Surrogate-model predictions

1. monoclinic hafnium oxide (P21/c), (In_Hf + Te_O) complex: ML-HSE06 hybrid DFT complex binding energy (isolated defects minus complex) for (In_Hf-Te_O)^2- formed from In_Hf^- + Te_O^- 0.6 eV
2. baddeleyite (zirconia), (Ba_Zr + C_Zr) complex: ML-estimated HSE06 hybrid DFT complex binding energy (isolated defects minus complex) for (Ba_Zr-C_Zr)^0 formed from Ba_Zr^0 + C_Zr^0 2.19 eV
3. wurtzite gallium nitride, (Ta_Ga + Ti_Ga) complex: surrogate HSE06 hybrid DFT complex binding energy (isolated defects minus complex) for (Ta_Ga-Ti_Ga)^0 formed from Ta_Ga^0 + Ti_Ga^0 0.46 eV
4. diamond cubic silicon, (Ag_Si + Te_Si) complex: ML-HSE06 hybrid DFT complex binding energy (isolated defects minus complex) for neutral defects 2.28 eV
5. wurtzite aluminum nitride (P63mc), (Ti_Al + Cl_i) complex: ML-predicted HSE06 hybrid DFT complex binding energy (isolated defects minus complex) for (Ti_Al-Cl_i)^0 formed from Ti_Al^+ + Cl_i^- 1.5 eV